Wherever a method is named below, the value is a machine-learned estimate of what it would give, not a calculation or measurement. Some random noise has been added.

Note that the surrogate HSE06 pair dissociation energy (energy needed to split the neutral pair into isolated neutral defects) for a defect pair in cuprite Cu2O with a single Y atom replacing Cu next to Te occupying one O site is -0.9 eV.
System: the nearest-neighbour pair of an extra Cu atom between lattice sites and substitutional W on the Cd site in zinc-blende CdTe; functional: surrogate HSE06; association energy (energy released on pairing, with all species neutral): about 0.50 eV.
At the surrogate HSE06 level, the binding energy (cost of moving the two defects far apart, all species neutral) for the 1NN complex of H at a site normally held by Si with Mg on the Si sublattice in SiGe, ordered as zinc blende (the real alloy is random) is 1.29 eV.
Surrogate HSE06 | one N atom in an interstitial position and one Re atom in place of a host Si atom in adjacent positions in the SiGe lattice | pairing energy (isolated neutral defects minus neutral pair, positive if bound) | 1.62 eV
Using surrogate HSE06, we find that the neutral-state binding energy for H occupying one As site and the Ta_i defect side by side in zinc-blende AlAs is 2.2 eV.
Using surrogate HSE06, we find that the trapping energy (energy released when the neutral cluster binds one more neutral interstitial) for the complex formed when one Li atom in an interstitial position joins the vacancy-centred N2V cluster in germanium is 2.39 eV.
In surrogate r2SCAN+rVV10, the separation energy per unit area (after relaxation, impurity kept on the side that minimizes the energy) associated with an interface holding an amount of B equivalent to 0.58 ML between TiN(001) and Fe2P-type Pd2Si(11-21) (remark: this method has passed no lab check, and failed one on pairs that react) is about 2.6 J/m².
Within surrogate r2SCAN, the relaxed adhesion energy (work per area to split the interface, minimized over which surface keeps the impurity) for La(001) deposited over 1.1e15 C atoms per square centimetre on Hf-ended SrHfO3(101) (orthorhombic perovskite structure) (remark: not checked against measurements) comes to about 0.0 J/m².
The predicted segregation energy (dopant energy at the best interface site minus that inside the semiconductor) for an extra Mn atom between lattice sites at the boundary between Si(111) and a film of Ti3Rh5 (relaxed from COD 1523696) (remark: an idealized interface), using surrogate r2SCAN, is -1.25 eV.
For the impurity-modified work of separation for Bi(0001)/Nb2O5(111) (B-type pentoxide structure) with 1/3 ML of O between film and substrate (remark: this method failed a lab check: a work of adhesion's change between two substrates), the surrogate r2SCAN+rVV10 value is 0.24 J/m².
